A fitted model's guesses for real and hypothetical materials:

When Re(0001) on BaSO4(001) (baryte structure) is calculated with ML-r²SCAN+rVV10 with HSE06 band edges, the n-type Schottky barrier height is 3.8 eV. When Al3Sc(111) on HfO2(110) (polar orthorhombic hafnia structure) is calculated with ML-r²SCAN+rVV10 with HSE06 band edges, the n-type Schottky barrier height is 2.0 eV. We ran ML-r²SCAN+rVV10 with HSE06 band edges on the SrF2 (110)–Cd (0001) interface and found that its n-type Schottky barrier height is 3.7 eV. When the CaSnO3 (001)–CuPd (110) interface is calculated with ML-r²SCAN+rVV10 with HSE06 band edges, the n-type Schottky barrier height is 1.1 eV. We ran ML-r²SCAN+rVV10 with HSE06 band edges on the Ti-terminated CaTiO3 (010)–Ta (110) interface and found that its n-type Schottky barrier height is 0.3 eV. When the CaTiO3 (100)–Ti (0001) interface is calculated with ML-r²SCAN+rVV10 with HSE06 band edges, the n-type Schottky barrier height is 0.0 eV. When the SrO (110)–In (101) interface is calculated with ML-r²SCAN+rVV10 with HSE06 band edges, the n-type Schottky barrier height is 1.2 eV. We ran ML-r²SCAN+rVV10 with HSE06 band edges on the ZnO (10−10)–Co (0001) interface and found that its n-type Schottky barrier height is 0.1 eV. When Al(111) on LaAlO3(10−10) (rhombohedral perovskite structure) is calculated with ML-r²SCAN+rVV10 with HSE06 band edges, the n-type Schottky barrier height is 1.3 eV. We ran ML-r²SCAN+rVV10 with HSE06 band edges on Mo(110) on Sn-ended SrSnO3(010) (orthorhombic perovskite structure) and found that its n-type Schottky barrier height is 0.2 eV. When Pb(111) on Si3N4(10−10) (β-silicon nitride structure) is calculated with ML-r²SCAN+rVV10 with HSE06 band edges, the n-type Schottky barrier height is 3.6 eV. We ran ML-r²SCAN+rVV10 with HSE06 band edges on Os(0001) on CaF2(111) (fluorite structure) and found that its n-type Schottky barrier height is 4.1 eV. We ran ML-r²SCAN+rVV10 with HSE06 band edges on the BaWO4 (001)–Cu (111) interface and found that its n-type Schottky barrier height is 2.1 eV. We ran ML-r²SCAN+rVV10 with HSE06 band edges on the ZnGa2O4 (001)–Cu3Au (111) interface and found that its n-type Schottky barrier height is 1.3 eV. When the Li2O (110)–CuPd (110) interface is calculated with ML-r²SCAN+rVV10 with HSE06 band edges, the n-type Schottky barrier height is 4.0 eV. When Rh(001) on Li-ended LiAlO2(101) (γ-LiAlO2 structure) is calculated with ML-r²SCAN+rVV10 with HSE06 band edges, the n-type Schottky barrier height is 2.8 eV. When Au(001) on AlF3(11−20) (rhombohedral trifluoride structure) is calculated with ML-r²SCAN+rVV10 with HSE06 band edges, the n-type Schottky barrier height is 2.0 eV. When Mo(110) on LiNbO3(11−20) (lithium niobate structure) is calculated with ML-r²SCAN+rVV10 with HSE06 band edges, the n-type Schottky barrier height is 0.9 eV. We ran ML-r²SCAN+rVV10 with HSE06 band edges on the CaSnO3 (001)–Co (0001) interface and found that its n-type Schottky barrier height is 0.6 eV. When Ba(110) on AlF3(01−12) (rhombohedral trifluoride structure) is calculated with ML-r²SCAN+rVV10 with HSE06 band edges, the n-type Schottky barrier height is 1.8 eV. When the La2SiO5 (100)–Ag (111) interface is calculated with ML-r²SCAN+rVV10 with HSE06 band edges, the n-type Schottky barrier height is 3.1 eV. When CoAl(110) on LiNbO3(11−20) (lithium niobate structure) is calculated with ML-r²SCAN+rVV10 with HSE06 band edges, the n-type Schottky barrier height is 0.9 eV. When the BaO (110)–Cd (0001) interface is calculated with ML-r²SCAN+rVV10 with HSE06 band edges, the n-type Schottky barrier height is 0.7 eV. When Cr(110) on CdF2(111) (fluorite structure) is calculated with ML-r²SCAN+rVV10 with HSE06 band edges, the n-type Schottky barrier height is 0.2 eV. We ran ML-r²SCAN+rVV10 with HSE06 band edges on the Si2N2O (110)–In (101) interface and found that its n-type Schottky barrier height is 4.1 eV. We ran ML-r²SCAN+rVV10 with HSE06 band edges on the CaO (001)–Re (0001) interface and found that its n-type Schottky barrier height is 2.5 eV. We ran ML-r²SCAN+rVV10 with HSE06 band edges on the Mg-terminated KMgF3 (001)–Os (0001) interface and found that its n-type Schottky barrier height is 5.1 eV. We ran ML-r²SCAN+rVV10 with HSE06 band edges on the BiOCl (001)–Ir (001) interface and found that its n-type Schottky barrier height is 0.2 eV. When the Na2O (111)–TiN (001) interface is calculated with ML-r²SCAN+rVV10 with HSE06 band edges, the n-type Schottky barrier height is 1.1 eV. When the β-gallia-structured Ga2O3 (010)–RuAl (110) interface is calculated with ML-r²SCAN+rVV10 with HSE06 band edges, the n-type Schottky barrier height is 0.8 eV. We ran ML-r²SCAN+rVV10 with HSE06 band edges on Hf(0001) on BaSO4(001) (baryte structure) and found that its n-type Schottky barrier height is 2.8 eV. When the Si-terminated La2SiO5 (010)–Sb (0001) interface is calculated with ML-r²SCAN+rVV10 with HSE06 band edges, the n-type Schottky barrier height is 2.8 eV.